Rb₄Tl₄P₇H₁₆IrO₃₂ (P2₁) | ML-r²SCAN | conduction-band effective mass 2.52 m_0
AcBiCd₂O₆ (C2/c) | ML-r²SCAN | conduction-band effective mass 0.35 m_0
Gd₂Mg₅Si₄O₁₆ (I4₁/acd) | ML-r²SCAN | conduction-band effective mass 13.3 m_0
Cs₃Sb₂MoSeS₇ (C2/m) | ML-r2SCAN+rVV10 | conduction-band effective mass 2.68 m_0
C₁₀H₈N₆ (P2₁) | ML-r2SCAN+rVV10 | conduction-band effective mass 4.9 m_0
K₂Y₂ZrS₆ (R3̄c) | ML-r2SCAN+rVV10 | conduction-band effective mass 1.01 m_0
Ba₂Se₂S₅ (P1̄) | ML-r2SCAN+rVV10 | conduction-band effective mass 0.75 m_0
InGa₃(AlO₃)₄ (R32) | ML-r2SCAN+rVV10 | conduction-band effective mass 0.36 m_0
Sr₂AgSbO₆ (P1̄) | ML-r²SCAN | conduction-band effective mass 3.3 m_0
Rb₃Co₂Se₄ (P1̄) | ML-r2SCAN+rVV10 | conduction-band effective mass 9.9 m_0
MgAs₄Se₁₁ (P2₁/c) | ML-r²SCAN | conduction-band effective mass 0.95 m_0
ScSbS₃ (P2₁/m) | ML-r2SCAN+rVV10 | conduction-band effective mass 0.83 m_0
SrYCuSe2Te (Cmcm) | ML-r²SCAN | conduction-band effective mass 0.64 m_0
beta-Mg₂V₂O₇ | ML-r²SCAN | conduction-band effective mass 11.2 m_0
CaZrZnWO₆ (P2₁/c) | ML-r2SCAN+U | conduction-band effective mass 2.69 m_0
DySc(CO₃)₂ (P4̄m2) | ML-r²SCAN | conduction-band effective mass 2.05 m_0
Cs3LaP2S8 (P21/c) | ML-r2SCAN+rVV10 | conduction-band effective mass 1.48 m_0
LaZn₂TaN₄ (I4̄2m) | ML-r²SCAN | conduction-band effective mass 0.51 m_0
LiB₅O₂N₄ (P4̄m2) | ML-r²SCAN | conduction-band effective mass 0.57 m_0
KUTiO₅ (C2/c) | ML-r²SCAN | conduction-band effective mass 3.8 m_0
K₃NaCr₂S₈ (P3̄m1) | ML-r²SCAN | conduction-band effective mass 2.09 m_0
Li₄SrN₂ (R3̄m) | ML-r²SCAN | conduction-band effective mass 0.35 m_0
LiSO3F (C2/m) | ML-r2SCAN+rVV10 | conduction-band effective mass 0.66 m_0
LiIn₂F₇ (Cmmm) | ML-r²SCAN | conduction-band effective mass 0.54 m_0
SrAg₂SiS₄ (I222) | ML-r²SCAN | conduction-band effective mass 0.267 m_0
CsLiMg₂As₂ (P4mm) | ML-r2SCAN+rVV10 | conduction-band effective mass 0.30 m_0
CaLa₂ZrAs₂Se₉ (P2₁) | ML-HSE06 with spin-orbit coupling where it matters, over all directions | conduction-band effective mass 0.59 m_0
LaGeBO5 (P21/m) | ML-r2SCAN+rVV10 | conduction-band effective mass 0.62 m_0
In3VCl7 (P4/mbm) | ML-r2SCAN+U+rVV10 | conduction-band effective mass 1.32 m_0
Ca3CdS4 (P-4m2) | ML-r2SCAN+rVV10 | conduction-band effective mass 0.39 m_0
AlVO₄ (Pc) | ML-r2SCAN+U | conduction-band effective mass 7.3 m_0
C₁₄H₂₀IN (P2₁) | ML-r2SCAN+rVV10 | conduction-band effective mass 5.9 m_0